Estimated by a model fitted to DFT

crystal & symmetry & case & functional & migration barrier [eV] \\
\hline
AlAs & F$\bar{4}$3m & migration of the silicon interstitial, zinc-blende, q=0 & estimated DFT-HSE06 & 1 \\
LaAlO$_{3}$ & R$\bar{3}$c & migration of the tungsten interstitial, rhombohedral, q=+6 & ML-DFT-r2SCAN & 3.63 \\
TaC & Fm$\bar{3}$m & diffusion of carbon-site silver via carbon vacancies, rock-salt & estimated DFT-r2SCAN & 4.49 \\
La$_{2}$O$_{3}$ & P$\bar{3}$m1 & migration of the bromine interstitial, hexagonal, q=+1 & ML-DFT-HSE06 & 1.11 \\
SiC & P63mc & N migration by the vacancy mechanism, 4H, on C's site, paired with a vacancy of C, charge +1 & ML-predicted DFT-r2SCAN & 4.08 \\
Sc$_{2}$O$_{3}$ & Ia$\bar{3}$ & diffusion of oxygen-site sulfur via oxygen vacancies, bixbyite, q=0 & surrogate DFT-r2SCAN & 3 \\
C & Fd$\bar{3}$m & migration of the tungsten interstitial, diamond-cubic, q=+2 & ML-DFT-HSE06 & 3.21 \\
BN & P6$_{3}$/mmc & migration of the potassium interstitial, hexagonal, q=+1 & surrogate DFT-HSE06 & 0.3 \\
Y$_{2}$O$_{3}$ & Ia$\bar{3}$ & migration of the niobium interstitial, bixbyite, q=+5 & ML-predicted DFT-r2SCAN & 2.01 \\
SnO & P4/nmm & diffusion of oxygen-site sulfur via oxygen vacancies, tetragonal, q=0 & ML-estimated DFT-HSE06 & 2.11 \\
ZnTe & F$\bar{4}$3m & migration of the carbon interstitial, zinc-blende, q=-2 & ML-predicted DFT-r2SCAN & 0.85 \\
TiO2 & P42/mnm & Sb migration by the vacancy mechanism, rutile, on Ti's site, paired with a vacancy of Ti, charge -3 & surrogate DFT-r2SCAN & 2.24 \\
Pt & Fm$\bar{3}$m & diffusion of platinum-site fluorine via platinum vacancies, fcc & ML-estimated DFT-r2SCAN & 0.63 \\
InP & F$\bar{4}$3m & migration of the tungsten interstitial, zinc-blende, q=+6 & surrogate DFT-r2SCAN & 2.62 \\
SiO2 & P3221 & Ag migration by the interstitial mechanism, α-quartz, charge +2 & ML-DFT-HSE06 & 0.15 \\
BeO & P63mc & C migration by the interstitial mechanism, wurtzite, charge +2 & estimated DFT-r2SCAN & 1.71 \\
HfO2 & P21/c & Co migration by the interstitial mechanism, monoclinic, charge +3 & ML-estimated DFT-r2SCAN & 3.73 \\
Cu$_{2}$O & Pn$\bar{3}$m & migration of the zirconium interstitial, cuprite, q=+4 & estimated DFT-r2SCAN & 1.05 \\
TaN & P$\bar{6}$m2 & diffusion of nitrogen-site zinc via nitrogen vacancies, WC-type & estimated DFT-r2SCAN & 4.73 \\
LiTaO$_{3}$ & R3c & migration of the ruthenium interstitial, rhombohedral, q=0 & ML-DFT-HSE06 & 1.19 \\
ZnO & P6$_{3}$mc & migration of the niobium interstitial, wurtzite, q=+2 & surrogate DFT-r2SCAN & 1.1 \\
ZrO$_{2}$ & P4$_{2}$/nmc & migration of the silver interstitial, tetragonal, q=+1 & surrogate DFT-r2SCAN & 1.66 \\
SiGe & F$\bar{4}$3m & migration of the cobalt interstitial, ordered zinc-blende, q=+2 & ML-predicted DFT-r2SCAN & 0.6 \\
W & Im$\bar{3}$m & diffusion of tungsten-site chlorine via tungsten vacancies, bcc & ML-predicted DFT-r2SCAN & 1.79 \\
MgO & Fm$\bar{3}$m & migration of the platinum interstitial, rock-salt, q=0 & ML-predicted DFT-r2SCAN & 0.88 \\
TiC & Fm-3m & S migration by the vacancy mechanism, rock-salt, on C's site, paired with a vacancy of C & ML-DFT-r2SCAN & 4.16 \\
Ga$_{2}$O$_{3}$ & C2/m & diffusion of gallium-site lithium via gallium vacancies, β-phase, q=-5 & ML-DFT-HSE06 & 1.68 \\
AlN & P6$_{3}$mc & diffusion of nitrogen-site sulfur via nitrogen vacancies, wurtzite, q=0 & estimated DFT-r2SCAN & 5.09 \\
GaSb & F-43m & Ar migration by the interstitial mechanism, zinc-blende, charge 0 & ML-predicted DFT-HSE06 & 0.92 \\
Ir & Fm$\bar{3}$m & diffusion of iridium-site calcium via iridium vacancies, fcc & ML-estimated DFT-r2SCAN & 2.52 \\
WS$_{2}$ & P6$_{3}$/mmc & migration of the arsenic interstitial, bulk 2H, q=+3 & ML-DFT-r2SCAN & 1.27 \\
GeO$_{2}$ & P4$_{2}$/mnm & migration of the manganese interstitial, rutile, q=+1 & ML-predicted DFT-r2SCAN & 0.75 \\